Surrogate-model predictions

compound & symmetry & case & theory & remark & result \\
\hline
rutile GeO2 & P42/mnm & Mn on Ge's site next to Nb on Ge's site & ML-estimated HSE06 & shallow levels aren't counted & transition level above valence band (+1/0) 1.91 eV \\
zircon-type hafnium silicate & - & defect pair of a substitutional tantalum impurity at the hafnium site and interstitial nickel & surrogate HSE06 & shallow levels aren't counted & transition level above valence band (-1/-2) 6.52 eV \\